amorphous Al43Sb38Bi19 oxynitride with 26% N | ML-r²SCAN with HSE06's shift (remark: a learned potential made the glass; this method failed a lab check) | estimated Tauc-plot optical bandgap 3.1 eV
K2Sr8Te9 (P4/nmm) | ML-r2SCAN | average lattice thermal conductivity κ_L at 300 K without isotope scattering (Boltzmann transport equation, r2SCAN) 4 W/(m·K)
BeIn₂Te₄ (I-4, tetragonal), Be vacancy diffusion, ion charge: 2, path: the easiest | ML-r²SCAN+rVV10 on a learned potential's paths | barrier height for migration 1.6 eV
InAs₀.₂₅P₀.₇₅/GaP₀.₆₈₇₅Sb₀.₃₁₂₅ heterojunction, coherently strained to (001)-oriented In₀.₁₂₅Al₀.₈₇₅Sb | ML-HSE06+SOC (remark: this method failed a lab check) | conduction band offset of the second layer with respect to the first layer 0.1 eV